Throughout this document, values are a machine-learned model's estimates of what the named functional would produce, not calculations or measurements. Some random noise has been added.

[ML-predicted HSE06] The neutral binding energy (referenced to the two isolated neutral defects, positive if pairing is favoured) for interstitial Au adjacent to the Au interstitial in anatase TiO2 is 0.2 eV.
Here the separation energy per unit area (after relaxation, impurity kept on the side that minimizes the energy) for an interface holding an amount of N equivalent to 0.88 ML between Ir(111) and Pd2Si(11-21) (Fe2P structure) (remark: this method has passed no lab check, and failed one on pairs that react) is given by ML-predicted r2SCAN+rVV10 as about 0.91 J/m2.
Using ML-predicted HSE06, we find that the pair stabilization energy (energy saved by combining two neutral defects into a neutral complex) for interstitial Fe and an extra Na atom between lattice sites side by side in anatase TiO2 is about 0.4 eV.
For molybdenum disilicide-type MoSi2(110) coated with Cd(0001), with H at 7.6 atoms per nm² at the boundary (remark: not checked against measurements), the relaxed work of separation (cost per unit area of detaching the film, with the impurity on the more favourable face) at the ML-predicted r2SCAN level of theory is about 0.53 J/m2.
If you need the complex binding energy (sum of the two neutral formation energies minus that of the neutral pair) for a pair of adjacent defects in Al2O3 (R-3c) comprising Hf on the Al sublattice and Y substituting for Al, ML-predicted HSE06 gives 0.5 eV.
According to ML-predicted HSE06, the pair binding strength (energy by which the neutral pair lies below its separate neutral constituents) for a pair of adjacent defects in SiGe (F-43m) comprising the Y_Si substitutional defect and substitutional Sb on the Si site equals 1.4 eV.
If you need the binding energy (drop in energy from two distant neutral defects to one neutral pair) for interstitial Fe immediately neighbouring the Ag interstitial in SiGe, ordered as zinc blende (the real alloy is random), ML-predicted HSE06 gives about 0.4 eV.
Checked the ML-predicted r2SCAN best-site segregation energy for a single Co interstitial at the PtGe2/Ge(001) interface (remark: an idealized interface) and got -2.0 eV.
